crystal; space group; system; theory; remark; result
β-(Al0.75Ga0.25)2O3/β-Al1.25In0.25Ga0.5O3 interface, coherently strained to (−201)-oriented β-Al0.25Ga1.75O3; -; -; an ML model of a dielectric-dependent hybrid+SOC; this method failed a lab check; electron barrier from the first layer into the second -0.45 eV
a-S-Si (8 at.% Si, balance S); -; -; ML-r2SCAN+rVV10; a learned potential made the glass; formation energy -0.10 eV/atom
ZrSe2Te; P21/m; -; ML-r2SCAN+rVV10; without LO-TO splitting; highest zone-center phonon frequency 263 cm-1
PaTl9Sb6ICl28; P-1, No. 2; -; ML-r2SCAN and r2SCAN+rVV10; -; electronic permittivity 4.27
AgSn3Se4; Cmc21, No. 36; -; ML-r²SCAN; -; bulk modulus 37.9 GPa
BaMg5Te6; C2/m, No. 12; magnesium-site aluminum; ML-HSE; further charges may be stable; transition level above valence band (+1/0) 1.52 eV
Mg4CuAg2; R-3m, No. 166; -; ML-r²SCAN; -; shear modulus 27.7 GPa
Cd2PCl; R-3m, No. 166; 300 K; ML-r2SCAN+rVV10; -; isotopically pure lattice thermal conductivity 1.15 W/(m K)
Ba4Cr2Fe2SeO11; P-1; -; ML-r²SCAN; -; mean electron effective mass 5.6 m_e
amorphous SiO2/HfO2 with an oxide layer of 75% Lu and 25% P; -; -; ML-r²SCAN; "a learned potential made the glass; this method failed a lab check; the HfO2 is largely crystalline"; threshold shift -0.247 V
interface between nickel and zinc oxide (000-1); -; -; ML-r²SCAN; -; interface energy 1.80 J/m²
CdS0.375Se0.5625Te0.0625/In0.625Ga0.375As0.875P0.125 interface, coherently strained to (001)-oriented ZnSe; -; -; ML-HSE06+SOC; this method failed a lab check; electron barrier from the first layer into the second 0.15 eV